La3Zn3Si3Pd [P-4m2]; ML-DFT-r2SCAN; rigidity modulus 43.6 GPa
NaHg$_{2}$Y$_{3}$F$_{12}$ [P3, trigonal], (10$\bar{1}$2) surface; ML-DFT-r2SCAN; surface energy 0.51 J m-2
Cs$_{3}$AgSe$_{2}$ [R$\bar{3}$c, rhombohedral], (10$\bar{1}$4) surface; ML-r2SCAN+rVV10; ionisation energy 3.08 eV
a-SiO$_{2}$/a-HfO$_{2}$ interface with P–Zr oxide interlayer (cation ratio 50:50); ML-DFT-r2SCAN (remark: a learned potential made the glass; this method failed a lab check; the HfO2 is largely crystalline); threshold voltage shift ΔV$_{th}$ -0.293 V
Ti$_{12}$Si$_{84}$H$_{4}$ glass (density 2.413 g/cm³); ML-r2SCAN+rVV10 (remark: a learned potential made the glass); formation energy 0.14 eV per atom
Mg$_{2}$BaSe$_{3}$ [Cmc2$_{1}$, orthorhombic], N dopant on a Se site, at the allowed chemical potentials that minimize its formation energy; ML-r2SCAN with HSE06 band edges (remark: further charges may be stable); formation energy (E$_{F}$ = E$_{g}$/2) 1.75 eV
interface of Cd$_{0.9375}$Hg$_{0.0625}$S with In$_{0.625}$Al$_{0.1875}$Ga$_{0.1875}$As, pseudomorphic on Hg$_{0.1875}$Mg$_{0.8125}$Se(110); ML-HSE06 + spin-orbit coupling (remark: this method failed a lab check); CBO (second layer relative to the first layer) 0.12 eV
interface of Ge$_{0.78125}$Si$_{0.21875}$ with Ge$_{0.53125}$Si$_{0.46875}$, pseudomorphic on Si(001); ML-HSE06 + spin-orbit coupling (remark: this method failed a lab check); VBO (first layer relative to the second layer) 0.27 eV
MgBa$_{3}$Ru$_{4}$O$_{16}$ [P2, monoclinic], neutral O vacancy defect, oxygen-rich environment; ML-DFT-r2SCAN; formation energy E$_{f}$ 0.93 eV
Nb$_{37}$Ge$_{36}$Se$_{27}$ glass; ML-r2SCAN+rVV10 (remark: a learned potential made the glass); ρ 6.34 g/cm³
ZrHf$_{8}$TiN$_{12}$ [P2/m, monoclinic], (001) surface; ML-DFT-r2SCAN; work function 3.71 eV
Ba-doped Ag at 550 K; ML-DFT-r2SCAN; segregation free energy at grain boundaries (ΔF$_{seg}$) -1.38 eV
MnNb6IrRu8 [Pmma]; ML-DFT-r2SCAN; K$_{0}$ 252 GPa
Pm-3m YPt3(110) on P63mc AlN(10-10); ML-r2SCAN+rVV10 with HSE06 band edges (remark: this method failed a lab check); n-type SBH 3.23 eV
non-crystalline Fe$_{82}$Pb$_{10}$W$_{8}$; ML-DFT-r2SCAN (remark: a learned potential made the glass); formation energy 0.25 eV per atom
YNpVCuO$_{6}$ [C2/m, monoclinic]; ML-DFT-HSE06; predicted energy band gap 1.63 eV
Sb$_{57}$Se$_{10}$S$_{33}$ glass; ML-DFT-HSE06 (remark: a learned potential made the glass); predicted band gap excluding tail states 1.56 eV
MgV$_{2}$O$_{6}$ [Cm, monoclinic]; ML-r2SCAN+U and HSE06; optical dielectric constant 4.00
K$_{10}$Ta$_{2}$Fe$_{2}$CuO$_{14}$ [Cm, monoclinic]; ML-DFT-r2SCAN (remark: without LO-TO splitting); highest-frequency Γ mode without LO–TO splitting 794 cm-1
65.3MgO·31.1BaO·3.6Al$_{2}$O$_{3}$ glass; ML-r2SCAN with HSE06's shift (remark: a learned potential made the glass; this method failed a lab check); predicted optical band gap (Tauc) 4.34 eV
LaAl8InN10 [P-1]; ML-DFT-r2SCAN (remark: without LO-TO splitting); highest-frequency Γ mode without LO–TO splitting 841 cm-1
ScPd on O-terminated diamond(001); ML-DFT-r2SCAN; interface energy -6.24 J m-2
Ta$_{3}$In$_{2}$N$_{2}$ [P$\bar{3}$m1, trigonal], (0001) surface; ML-DFT-r2SCAN; adsorption energy E$_{ads}$ of N at the r2SCAN level 0.84 eV
interface of In$_{0.125}$Ga$_{0.875}$P$_{0.9375}$Sb$_{0.0625}$ with InP, pseudomorphic on Si$_{0.03125}$Ge$_{0.96875}$(001); ML-HSE06 + spin-orbit coupling (remark: this method failed a lab check); VBO (first layer relative to the second layer) 0.11 eV
KVO3 [C2/c], (110) surface; ML-DFT-r2SCAN; ionisation energy 6.73 eV
CaZn2O3 [Imm2]; ML-DFT-HSE06; optical dielectric constant 3.43
Cs5IBr4 [Immm], (001) surface; ML-r2SCAN+rVV10; ionisation energy 5.48 eV
monolayer α-In2Se3 (octahedral In down) on IrO2(110); ML-r2SCAN+rVV10; energy per unit area to separate the interface into unrelaxed slabs 0.96 J m-2
AgGa$_{6}$Al$_{2}$ [P$\bar{6}$m2, hexagonal]; ML-DFT-r2SCAN; K$_{0}$ 70 GPa
Mg$_{8}$Pt$_{2}$Cu [Immm, orthorhombic]; ML-DFT-r2SCAN; rigidity modulus 30.9 GPa
interface of Ge with Ga$_{0.5625}$Al$_{0.4375}$As, pseudomorphic on Ge(001); ML-HSE06 + spin-orbit coupling (remark: this method failed a lab check); CBO (second layer relative to the first layer) 0.26 eV
amorphous Nb81Ti19 oxide; ML-DFT-r2SCAN (remark: a learned potential made the glass); static dielectric constant ε$_{0}$ 25.7